ML-r²SCAN with HSE06 band edges gives Br on S's site in Hf2N2S (P-3m1) (in the growth that favours it most) (remark: further charges may be stable) a formation energy with Fermi level in mid gap of 0.0 eV.
ML-r²SCAN with HSE06 band edges gives P_S in CuLaS2 (P21/c) (growth conditions most conducive to defect formation) (remark: further charges may be stable) a formation energy with Fermi level in mid gap of 0.9 eV.
ML-r²SCAN+rVV10 with HSE06 band edges gives H_S in Ir2BiSbS2 (P21) (growth conditions most conducive to defect formation) (remark: further charges may be stable) a formation energy with Fermi level in mid gap of 1.9 eV.
ML-r²SCAN with HSE06 band edges predicts that H_i in Nb2O5 (C2/m) (growth conditions most conducive to defect formation) (remark: further charges may be stable) has a formation energy with Fermi level in mid gap of -0.4 eV.
ML-r²SCAN+rVV10 with HSE06 band edges predicts that Te_S in Y2TeS2 (R3m) (growth conditions most conducive to defect formation) (remark: further charges may be stable) has a formation energy with Fermi level in mid gap of 0.1 eV.
ML-r²SCAN with HSE06 band edges gives Eu vacancy in Eu(NO3)3 (P21/c) (in the growth that favours it most) (remark: further charges may be stable) a formation energy with Fermi level in mid gap of 3.2 eV.
ML-r²SCAN+rVV10 with HSE06 band edges predicts that F on Te's site in AgHg2AlTe4 (I-42m) (in the growth that favours it most) (remark: further charges may be stable) has a formation energy with Fermi level in mid gap of 1.8 eV.
an ML model of the study of a defect (r²SCAN, against HSE06's band edges) predicts that interstitial H in Zn2Be3S5 (C2) (remark: further charges may be stable) has a defect's formation energy in mid-gap, under the growth that favours it of 2.4 eV.